Estimates, from a fitted model

For each compound: ML-estimated electron affinity EA [electronvolts]; ML-estimated bulk modulus K [GPa]; ML-estimated band gap energy [eV]; ML-estimated Debye temperature [kelvins]
KTa3O6F4 | 3.95, 95, 4.41, 350
As2F6 | 2.47, 9.1, 6.23, 190
NdTl6SI7 | 3.02, 17.0, 2.15, 110
CsK2P (Fm-3m, #225) | 0.85, 18.6, 1.23, 170
Cu6SnNCl3O | 3.80, 57, 1.86, 210
Zn0.73Sn1.27N2 | 4.59, 134, 1.37, 440
Eu2AgAsSe2 | 3.27, 47.1, 1.15, 200